Estimates, from a fitted model

# ML-estimated shear modulus [gigapascals]; ML-estimated volume per atom V₀ [Å³]
Rb2Ba3Tc2O11 18.8 17.68
Mg1.98Pd0.02Si0.44Sn0.55Bi0.01 38.5 23.7
Ge0.94Cu2Ga0.06Se3 21.9 21.7
Ni0.0296Zn0.7104Fe0.18Mg0.08Al2O4 102 9.56
PrCo6Te9IO25 24.9 15.13
SeF6 [Im-3m] 3.95 15.25
ScMo3F21 9.5 14.96
Hf0.85Zr0.15C0.94 189 12.84
Li2SnBr4Cl2 8.2 26.5
Cs2LiCl3 9.0 31.1
Cu3P2 44.3 13.98
Pd0.78Pt0.22 56 14.78
Ce0.91Fe3.68Os0.32Sb11.97 59 22.4
Al2Pd 43.0 16.73
Al0.9Ag0.1 36.6 16.81
Ge1.18Pt2.82 52 15.15
CoFe0.97Mn0.03O2 56 10.50
Ta2RuO 119 13.58
C3Mo2PtTi2 143 11.50
Sc2MnO4 67 12.14
KB(SO4)2 17.2 13.20
P2Re 142 14.45
SrHo2Al2O7 111 11.20
Fe0.88Co3.12 76 11.40
Cr3N2 149 9.32
SrMg(CO3)2 40.4 11.31
Zr3Si0.37Ge0.63C2 117 15.01
Zn2SiS4 28.1 20.4
SiMoF 73 13.77
YAl0.8B4.9 80 10.51
Pr0.4Lu0.6PO4 61 12.16
CsI0.96F0.04 7.0 47.2